Output of a DFT surrogate for known or invented materials (not calculations)

* Mg3Ni2IrO6 [P-1, triclinic]: ML-HSE below-bandgap Fresnel reflectance 0.149
* beta-BaHfP2O8: ML-r²SCAN below-bandgap Fresnel reflectance 0.0651
* BaBiNaO3 [P21/m]: ML-HSE below-bandgap Fresnel reflectance 0.102
* Rb2KRhF6 [Immm, orthorhombic]: ML-HSE below-bandgap Fresnel reflectance 0.0359
* CaY2SnO6 [R-3, rhombohedral]: ML-HSE below-bandgap Fresnel reflectance 0.092
* K2Hf3O6(O2) [P21/m, monoclinic]: ML-r²SCAN below-bandgap Fresnel reflectance 0.077
* Sc2HfO5 [C2/c, monoclinic]: ML-HSE below-bandgap Fresnel reflectance 0.108
* Na3ScAs2Se6 [C2/m, monoclinic]: ML-r²SCAN below-bandgap Fresnel reflectance 0.265
* GeSc2O4 [Fd-3m]: ML-HSE below-bandgap Fresnel reflectance 0.131
* RbSeO2F [P21/m, monoclinic]: ML-r²SCAN below-bandgap Fresnel reflectance 0.0501
* Co2CrOsO6 [P-1, triclinic]: ML-HSE below-bandgap Fresnel reflectance 0.184
* Ba2GdInSe5 [Cmc21, orthorhombic]: ML-HSE below-bandgap Fresnel reflectance 0.176